Machine-learning estimates, not calculations

{"compound": "bcc Cr(110) on cubic InAs(100)", "method": "ML-estimated r2SCAN+rVV10", "remark": "this method failed a lab check: work of separation", "work of separation [J/m²]": 2.27}
{"compound": "P42/nmc HfO2(100) on P42/mnm FeF2(001)", "method": "ML-estimated r2SCAN+rVV10", "work of separation [J/m²]": 1.33}
{"compound": "cubic ZrRh₃(100) on tetragonal MgF₂(100)", "method": "ML-estimated r2SCAN+rVV10", "remark": "this method failed a lab check: work of separation", "work of separation [J/m²]": 0.75}
{"compound": "hexagonal Ti₂AlC(0001) on tetragonal CdZnTe₂(100) [zincblende (110)]", "method": "ML-estimated r2SCAN+rVV10", "remark": "this method failed a lab check: work of separation", "work of separation [J/m²]": 2.37}
{"compound": "Au(111) on Hf-ended SrHfO3(010) (orthorhombic perovskite structure)", "method": "ML-estimated r2SCAN+rVV10", "remark": "this method failed a lab check: a work of adhesion's change between two substrates", "work of separation [J/m²]": 1}
{"compound": "cubic RbCl(110) on cubic LaAlO₃(110)", "method": "ML-estimated r2SCAN+rVV10", "work of separation [J/m²]": 0.51}
{"compound": "WO₂(100) with a Co(0001) overlayer", "method": "ML-estimated r2SCAN+rVV10", "remark": "this method has passed no lab check, and failed one on pairs that react", "work of separation [J/m²]": 2.25}
{"compound": "Fm-3m CaO(100) on P212121 Rb2S5(001)", "method": "ML-estimated r2SCAN+rVV10", "work of separation [J/m²]": 0.39}
{"compound": "hexagonal Ti(10-10) on hexagonal Pt₂Ge(10-11)", "method": "ML-estimated r2SCAN+rVV10", "work of separation [J/m²]": 5}
{"compound": "monoclinic YTaO₄(001) on rosiaite-type PbSb₂O₆(10-12)", "method": "ML-estimated r2SCAN+rVV10", "work of separation [J/m²]": 1.52}
{"compound": "AlF₃(11−20) with a Sr(001) overlayer", "method": "ML-estimated r2SCAN+rVV10", "remark": "this method failed a lab check: a work of adhesion's change between two substrates", "work of separation [J/m²]": 0.62}
{"compound": "rhombohedral RbTmO₂(10-14) on cubic CsAu(110)", "method": "ML-estimated r2SCAN+rVV10", "work of separation [J/m²]": 0.43}
{"compound": "monoclinic CuAl(11-2) on cubic GaSb(110)", "method": "ML-estimated r2SCAN+rVV10", "remark": "this method failed a lab check: work of separation", "work of separation [J/m²]": 1.38}
{"compound": "scheelite-type SrZnF₄(101) on cubic Si(100)", "method": "ML-estimated r2SCAN+rVV10", "work of separation [J/m²]": 1.35}
{"compound": "tetragonal MoSi₂(001) on hexagonal PdTe(10-10)", "method": "ML-estimated r2SCAN+rVV10", "work of separation [J/m²]": 1.71}
{"compound": "Fm-3m Pb(100) on R-3m CuInO2(01-12)", "method": "ML-estimated r2SCAN+rVV10", "remark": "this method failed a lab check: work of separation", "work of separation [J/m²]": 0.73}
{"compound": "tetragonal CuAu(001) on orthorhombic TaNi₃(010)", "method": "ML-estimated r2SCAN+rVV10", "work of separation [J/m²]": 4.26}
{"compound": "rhombohedral LaAlO₃(01-12) on cubic YN(100)", "method": "ML-estimated r2SCAN+rVV10", "work of separation [J/m²]": 0.89}
{"compound": "monoclinic ZrTe₃(001) on cubic GaP(100)", "method": "ML-estimated r2SCAN+rVV10", "remark": "this method failed a lab check: work of separation", "work of separation [J/m²]": 0.41}
{"compound": "trigonal SnSe₂(0001) on trigonal BaMg₂P₂(0001)", "method": "ML-estimated r2SCAN+rVV10", "work of separation [J/m²]": 0.5}
{"compound": "cubic AuZn(110) on cubic HfO₂(110)", "method": "ML-estimated r2SCAN+rVV10", "remark": "this method failed a lab check: work of separation", "work of separation [J/m²]": 1.2}
{"compound": "hexagonal Co(0001) on tetragonal BaNb₄O₆(001)", "method": "ML-estimated r2SCAN+rVV10", "work of separation [J/m²]": 1.76}
{"compound": "W₂B(101) with a Ni(001) overlayer", "method": "ML-estimated r2SCAN+rVV10", "remark": "this method has passed no lab check, and failed one on pairs that react", "work of separation [J/m²]": 5.01}
{"compound": "P4/mbm V3B2(110) on P4/nmm BiOBr(001)", "method": "ML-estimated r2SCAN+rVV10", "remark": "this method failed a lab check: work of separation", "work of separation [J/m²]": 0.94}